Output of a DFT surrogate for possibly hypothetical materials:

At the ML-r2SCAN level, As₃La₁₀Pd₇Pt₅ (Pmn2₁) shows a plasma energy ħω_p of 1.94 eV.